Machine-learning estimates for materials that may not exist (not simulated directly):

ML-DFT (r2SCAN) gives the (110) surface of Ru2HfGa (space group Fm-3m) a vacuum work function of 4.4 eV.
ML-hybrid DFT (HSE06) predicts that Ba2CaO3 (space group P-3m1) has an estimated band gap of 3.6 eV.
ML-r2SCAN+U predicts that Cs4CoO4 (space group R3, no. 146) has a modulus of elasticity in shear of 9 GPa.
ML-r2SCAN+rVV10 with HSE06 band edges gives the technetium(10-10)/SrMg2As2(0001) interface (remark: this method failed a lab check) an electron injection barrier of 0.5 eV.
ML-DFT (r2SCAN) predicts that Y10IrAl3 (space group P63/mmc, no. 194) has a plasma energy of 1.5 eV.
ML-r2SCAN with HSE06 band edges gives O-terminated diamond(110) covered by diyttrium carbide (remark: this method failed a lab check) an electron injection barrier of 3.4 eV.
ML-r2SCAN+U gives the (010) surface of SrMoF6 (space group P2/c) an E_surf of 0.4 J/m2.
ML-r2SCAN+rVV10 predicts that BaAg2GeS4 (space group I222, no. 23) has an electron band mass of 0.3 m0.
ML-DFT (r2SCAN) gives the (10-14) surface of CuZnAl2 (space group R-3m) an E_surf of 0.9 J/m2.
ML-hybrid DFT (HSE06) gives amorphous Al62Y23Sb15 oxide (remark: a learned potential made the glass) an estimated Eg including tail states of 4.7 eV.
ML-DFT (r2SCAN) predicts that MgRu4Si3 (space group Im-3m) has an estimated band gap of 0.0 eV.
ML-r2SCAN+rVV10 gives Cu2MnV3S8 (space group R-3m, no. 166) a plasma energy of 1.6 eV.
ML-DFT (r2SCAN) predicts that amorphous SiO2/HfO2 with an oxide layer of 75% Sc and 25% Nb (remark: a learned potential made the glass; this method failed a lab check; the HfO2 is largely crystalline) has a change in threshold voltage of -0.10 V.
ML-r2SCAN with HSE06 band edges gives 6H-SiC(000-1) covered by TiRu (remark: this method failed a lab check) an electron injection barrier of 1.5 eV.
ML-DFT (r2SCAN) predicts that amorphous Fe67P11Y22 (remark: a learned potential made the glass) has an energy of formation of -0.1 eV atom⁻¹.
ML-r2SCAN+rVV10 predicts that the (110) surface of BaAc3As3S5 (space group P-1) has an E_surf of 0.6 J/m2.
ML-DFT (r2SCAN) gives CaZr2Ru (space group Immm, no. 71) an enthalpy of formation of -0.2 eV atom⁻¹.
ML-DFT (r2SCAN) predicts that dipotassium cyanurate (K2C3O3N3H) (space group Cmcm, no. 63) has a static relative permittivity of 5.9.
ML-DFT (r2SCAN) gives PbAg7 (space group P-43m, no. 215) a modulus of elasticity in shear of 24 GPa.
ML-r2SCAN+rVV10 predicts that amorphous Zr-Sn-In-Zn-O (cation ratio Zr:Sn:In:Zn = 32:30:19:19) (remark: a learned potential made the glass) has an energy of formation of -2.4 eV atom⁻¹.
ML-r2SCAN+rVV10 gives β-Co(111)/indium germanate (111) (remark: this method failed a lab check) a work of separation of 1.8 J/m2.
ML-DFT (r2SCAN) gives the Sc–Te antisite pair in Sc4Te7 (space group R-3m, no. 166) (charge: 0) a total energy change on exchanging the positions of two nearby atoms of 3.4 eV.
ML-DFT (r2SCAN) predicts that La5Ag2Si2 (space group Cmce, no. 64) has a plasma energy of 1.8 eV.
ML-DFT (r2SCAN) gives the (100) surface of BaBe5AsP3 (space group P4/nnc, no. 126) an E_surf of 0.6 J/m2.